According to ML-r2SCAN with HSE06's shift, non-crystalline (Nb2O5)0.302(In2O3)0.248(ZrO2)0.248(SnO2)0.202 (remark: a learned potential made the glass; this method failed a lab check) has an estimated optical band gap Eg from the Tauc plot of 4.03 eV.
At the ML model of a learned potential level, non-crystalline Ga17As29Sb8S46 (at.%) shows a mass density of 3.81 g/cc.
At the ML-DFT-r2SCAN level, Pd2AuSe3 [P-3m1] shows a modulus of rigidity (G) of 18.6 GPa.
At the ML-DFT-r2SCAN level, tetragonal Sr2Ni3PtGe4 [P-4m2] shows a formation energy per atom of -0.56 eV/atom.
At the ML-DFT-HSE06 level, C16H15O [P21] shows an estimated band gap of 3.26 eV.
At the ML-DFT-r2SCAN level, amorphous Bi93Ba7 oxide (remark: a learned potential made the glass) shows a zero-frequency dielectric constant of 23.3.
According to ML-r2SCAN+rVV10, the W2B(101) (I4/mcm)/K3AuO(110) (Pm-3m) interface (remark: this method failed a lab check) has an interface separation energy of 1.72 J m⁻².
At the ML-r2SCAN+U level, monoclinic Ag2NiSiO4 [P2/m] shows a formation energy per atom of -1.51 eV/atom.